However they are worded, all statements below give machine-learned estimates of the named method's results, not calculations or measurements. Some random noise has been added.

The segregation energy obtained with ML-r2SCAN for Sc at an interstitial site at the buried interface of ScNiGa2-covered Si(001) (remark: an idealized interface) is -2.75 eV.
The short answer is that the ML-r2SCAN segregation energy for ScRu (relaxed from COD 1523180) on Si(001) with the Te-on-Si substitution at the interface (remark: an idealized interface) is -1.4 eV.
At the ML-r2SCAN level, the segregation energy (minimum dopant energy over interface sites minus its energy within the semiconductor) for the Nb interstitial located at the Si(001)/Zr3In (relaxed from COD 1539279) boundary (remark: an idealized interface) is -2.1 eV.
The ML-r2SCAN value of the best-site segregation energy (interface minus semiconductor interior) for Ga at a site normally held by Si at the Si(001) face beneath a layer of W (remark: an idealized interface) is about -0.7 eV.
When an interstitial vanadium atom sitting between the Ni film and the Si(001) surface (remark: an idealized interface) is treated with ML-r2SCAN, the solute segregation energy (energy with the dopant at its preferred interface site less that with it in the semiconductor) is -2.5 eV.
We consider the B interstitial at the interface of Si(111) with an overlayer of HfNi2Si2 (remark: an idealized interface), for which the ML-r2SCAN dopant segregation energy is -3.54 eV.
[ML-r2SCAN] The interfacial segregation energy (energy at the preferred interface site, taking the semiconductor interior as zero) for one Mn atom in an interstitial position at the interface that SiGe(001) forms with Nb5Si3 (remark: an idealized interface) is -3.2 eV.
The ML-r2SCAN value of the segregation energy per dopant atom for a single S atom replacing Si located at the SiGe(110)/Ti boundary (remark: an idealized interface) is -3.3 eV.
Going by ML-r2SCAN, the best-site segregation energy for one Ni atom in an interstitial position at the junction of Ca (fcc) and Si(110) (remark: an idealized interface) should be -1.5 eV.
The best-site segregation energy for substitutional Al on the Ge site placed at the Zr5Ge3 (Mn5Si3 type)-on-Ge(110) interface (remark: an idealized interface), according to ML-r2SCAN, is about -0.53 eV.
According to ML-r2SCAN, the dopant segregation energy (best interface site relative to the semiconductor interior, negative if the interface is preferred) for a substitutional S atom at the plane of contact between Zr2Si (relaxed from COD 2310931) and SiGe(110) (remark: an idealized interface) equals -3.2 eV.
Result for N on a host lattice site located at the Si(001)/Ni boundary (remark: an idealized interface), ML-r2SCAN level, minimum segregation energy (interface minus semiconductor interior, at the most favourable site): about -2.6 eV.
The ML-r2SCAN prediction for the bulk-to-interface transfer energy (dopant energy at the best interface site minus that in the semiconductor) of an extra vanadium atom between lattice sites located at the Ge(110)/Er3Si5 (AlB2 type with ordered vacancies) boundary (remark: an idealized interface) is -3.25 eV.
Next is a single Pd interstitial in the interfacial region of NiGe (MnP type)/Ge(111) (remark: an idealized interface), where ML-r2SCAN puts the energy of segregation (dopant at the optimal interface site minus dopant in the semiconductor) at about -1.53 eV.
Evaluating the segregation energy per dopant atom for an interface between NbAu2 (relaxed from COD 1510446) and Si(111) containing Ga on a host lattice site (remark: an idealized interface) with ML-r2SCAN gives -0.68 eV.
ML-r2SCAN | substitutional Se on the Ge site at the plane of contact between NbN and Ge(001) (remark: an idealized interface) | best-site segregation energy (interface minus semiconductor interior) | about -2.1 eV
